Estimates for ideal, clean interfaces

compound & theory & work of separation [J/m²] \\
\hline
t-ZrO2(100) deposited on B6O(01-12) & ML-r2SCAN+rVV10 & 2.8 \\
SrCaSi(100) deposited on Sm2O2S(0001) & ML-r2SCAN+rVV10 & 0.7 \\